ML-r2SCAN+rVV10 gives amorphous arsenic-antimony-tellurium-selenium (10 at.% As, 18 at.% Sb, 54 at.% Te and 18 at.% Se) (remark: a learned potential made the glass) a Young's modulus E of 19.6 GPa.

ML-r²SCAN predicts that MgHfGe3O9 [No. 65] (at 300 K) has a lattice thermal conductivity without isotope scattering of 15.6 W/(m·K).